Surrogate-model predictions

When MgAu(110) [Pm-3m] with a Nb2Se3(10-1) [P21/m] overlayer is calculated with ML-estimated r2SCAN+rVV10, the separation work is 0.9 J/m².

We ran ML-estimated r2SCAN+rVV10 on Ti2O3(0001) [R-3c] with an InTe(111) [Fm-3m] overlayer and found that its separation work is 1.5 J/m².

We ran ML-estimated r2SCAN+rVV10 on P63/mmc WB2(0001) on Pn-3m Cu2O(111) (remark: this method failed a lab check: work of separation) and found that its separation work is 3.8 J/m².

We ran ML-estimated r2SCAN+rVV10 on Pt6Si5(001) [P21/m] with a NbC(100) [Fm-3m] overlayer and found that its separation work is 2.3 J/m².

We ran ML-estimated r2SCAN+rVV10 on W2C(101) [Pbcn] with a Rh(111) [Fm-3m] overlayer and found that its separation work is 4.9 J/m².

When MnAs(10-10) [P63/mmc] with a CoPt(101) [P4/mmm] overlayer is calculated with ML-estimated r2SCAN+rVV10, the separation work is 2.4 J/m².

When Ni3Sn4(20-1) [C2/m] with a Na(110) [Im-3m] overlayer is calculated with ML-estimated r2SCAN+rVV10, the separation work is 1.3 J/m².

We ran ML-estimated r2SCAN+rVV10 on Li-terminated LiAlO2(101) covered by Fe(110) (remark: this method failed a lab check: a work of adhesion's change between two substrates) and found that its ideal work of separation (W_sep) is 1 J/m².

When Nb5Te4(110) [I4/m] with an In(110) [I4/mmm] overlayer is calculated with ML-estimated r2SCAN+rVV10, the separation work is 0.7 J/m².

When Pm-3m YZn(100) on P-3m1 CaMg2N2(10-11) is calculated with ML-estimated r2SCAN+rVV10 (remark: this method failed a lab check: work of separation), the separation work is 1.6 J/m².

When Y2BiO2(101) [I4/mmm] with a TaSi2(10-11) [P6422] overlayer is calculated with ML-estimated r2SCAN+rVV10, the separation work is 1.6 J/m².

When CrN(100) [Fm-3m] with a Cu2GeTe3(010) [Imm2] overlayer is calculated with ML-estimated r2SCAN+rVV10 (remark: this method failed a lab check: work of separation), the separation work is 0.8 J/m².

When Fm-3m CaO(100) on Pnma CaTiO3(010) is calculated with ML-estimated r2SCAN+rVV10, the separation work is 1.1 J/m².

We ran ML-estimated r2SCAN+rVV10 on KTaO3(100) [Pm-3m] with an Ac(100) [Fm-3m] overlayer (remark: this method failed a lab check: work of separation) and found that its separation work is 0.7 J/m².

When P42/mnm IrO2(100) on P-4m2 HgCdTe2(112) [zincblende (110)] is calculated with ML-estimated r2SCAN+rVV10 (remark: this method failed a lab check: work of separation), the separation work is 1.2 J/m².

We ran ML-estimated r2SCAN+rVV10 on Pd3Sn(111) [Pm-3m] with a NbP(101) [I41md] overlayer and found that its separation work is 2.7 J/m².